These calculated values have been blurred a little, so none is exact

approximate HSE06 gives the Al_C-Ge_C complex in carbon in Fd-3m, #227 an association energy ((Al_C-Ge_C)⁰ from Al_C⁰ + Ge_C⁰, positive if bound) of -1.17 eV. approximate HSE06 predicts that the C_Al-Ga_Al complex in alpha-aluminium oxide (remark: C_Al–Ga_Al(-1) has rearranged away from the named sites) has an association energy ((C_Al-Ga_Al)⁻ from C_Al⁻ + Ga_Al⁰, positive if bound) of 0.11 eV. approximate HSE06 gives Ag on Zn's site next to N on O's site in wurtzite ZnO in P63mc an association energy ((Ag_Zn-N_O)²⁺ from Ag_Zn⁰ + N_O²⁺, positive if bound) of 2.35 eV. approximate HSE06 predicts that Mo on W's site next to P on Se's site in 2H-WSe2 in P63/mmc has an association energy (Fermi energy at mid-gap, positive if bound) of -0.11 eV. approximate HSE06 gives the Li_Zn-Mg_Zn complex in indium gallium zinc oxide in P2/m, #10 (atomically ordered alloy) an association energy (Fermi energy at the valence band edge, positive if bound) of 0.15 eV. approximate HSE06 predicts that the Ga_Hf-Ta_Hf complex in hafnium zirconate in Pc, #7 (atomically ordered alloy) has an association energy ((Ga_Hf-Ta_Hf)⁰ from Ga_Hf⁻ + Ta_Hf⁺, positive if bound) of 0.39 eV. approximate HSE06 gives the F_i-F_i complex in bixbyite indium sesquioxide (remark: F_i–F_i can rearrange into a lower defect; F_i can rearrange into a lower defect) an association energy (Fermi energy at the conduction band edge, positive if bound) of -0.57 eV. approximate HSE06 gives the Mg_Al-O_N complex in wurtzite aluminium nitride in P6_3mc, #186 an association energy (Fermi energy at mid-gap, positive if bound) of 1.13 eV. approximate HSE06 gives the B_Si-Sc_Si complex in 4H-carborundum an association energy ((B_Si-Sc_Si)⁻ from B_Si⁻ + Sc_Si⁰, positive if bound) of 0.49 eV. approximate HSE06 predicts that the Cu_Ga-In_Ga complex in cubic gallium monoarsenide has an association energy ((Cu_Ga-In_Ga)²⁻ from Cu_Ga²⁻ + In_Ga⁰, positive if bound) of 0.01 eV. approximate HSE06 predicts that the Mg_Ti-Mg_Ti complex in anatase (titanium(IV) oxide) has an association energy (Fermi energy at mid-gap, positive if bound) of -0.32 eV. approximate HSE06 gives the C_N-H_i complex in hexagonal boron nitride (remark: C_N–H_i(-2) is lower with its parts further apart) an association energy (Fermi energy at the conduction band edge, positive if bound) of -0.79 eV. approximate HSE06 predicts that the Ga_Si-Sn_Ge complex in zinc-blende SiGe in F-43m, #216 (atomically ordered alloy) (remark: Sn_Ge(0) can rearrange into a lower defect) has an association energy (neutral pair from neutral constituents, positive if bound) of -0.14 eV. approximate HSE06 gives a vacancy of Hf next to interstitial H in HfSiO4 in I41/amd (remark: v_Hf(-4) may not be converged) an association energy ((V_Hf-H_i)³⁻ from V_Hf⁴⁻ + H_i⁺, positive if bound) of 3.04 eV. approximate HSE06 gives the Be_Ga-Li_Ga complex in wurtzite gallium mononitride an association energy (Fermi energy at the conduction band edge, positive if bound) of -1.31 eV. approximate HSE06 predicts that the Ca_Zr-Nb_Zr complex in m-zirconium oxide has an association energy ((Ca_Zr-Nb_Zr)⁻ from Ca_Zr²⁻ + Nb_Zr⁺, positive if bound) of 0.53 eV. approximate HSE06 gives the Zr_Y-O_i complex in cubic yttrium(III) oxide in Ia-3, #206 an association energy (Fermi energy at the conduction band edge, positive if bound) of 0.04 eV. approximate HSE06 gives the B_Si-B_Si complex in β-trisilicon tetranitride (remark: the host may rearrange around B_Si–B_Si(+1)) an association energy (Fermi energy at the valence band edge, positive if bound) of 1.56 eV. approximate HSE06 gives Cl on S's site next to W on Mo's site in 2H-MoS2 in P63/mmc an association energy (neutral pair from neutral constituents, positive if bound) of 0.05 eV. approximate HSE06 predicts that the V_Sn-H_i complex in tetragonal rutile tin(IV) oxide (remark: v_Sn–H_i can rearrange into a lower defect; v_Sn(-4) may not be converged; v_Sn can rearrange into a lower defect) has an association energy ((V_Sn-H_i)³⁻ from V_Sn⁴⁻ + H_i⁺, positive if bound) of 2.86 eV. approximate HSE06 gives Sn on Hf's site next to Ta on Hf's site in monoclinic HfO2 in P21/c an association energy ((Sn_Hf-Ta_Hf)⁻ from Sn_Hf²⁻ + Ta_Hf⁺, positive if bound) of 0.91 eV. approximate HSE06 predicts that the Si_Ga-Ti_Ga complex in beta-gallia has an association energy (Fermi level at the host's own trapped hole's level, positive if bound) of -0.32 eV. approximate HSE06 gives Al on Si's site next to Hf on Si's site in alpha-quartz SiO2 in P3221 (remark: the host may rearrange around Al_Si–Hf_Si(+1)) an association energy ((Al_Si-Hf_Si)⁺ from Al_Si⁺ + Hf_Si⁰, positive if bound) of -0.06 eV. approximate HSE06 predicts that a vacancy of La next to a vacancy of O in hexagonal La2O3 in P-3m1 has an association energy ((V_La-V_O)³⁻ from V_La³⁻ + V_O⁰, positive if bound) of 0.31 eV.